Surrogate-model predictions

m-ZrO2, Fe–Ge complex (Fe_i–Ge_Zr) by surrogate DFT-HSE06 -> binding energy (positive if they attract) (between neutral defects) 0.85 eV
4H-SiC, S–S complex (SC–SC) by surrogate DFT-HSE06 -> binding energy (positive if they attract) (Fermi level at mid-gap) -1.72 eV
zinc-blende InP (space group F-43m), Te on P's site next to interstitial In by surrogate DFT-HSE06 -> binding energy (positive if they attract) (between neutral defects) -0.26 eV
monoclinic HfO2 (space group P2_1/c), Cr–Ca complex (Cr_i–Ca_Hf) by estimated DFT-HSE06 -> binding energy (positive if they attract) (Ca_Hf(-2) + Cr_i(0) → Ca_Hf–Cr_i(-2)) 0.37 eV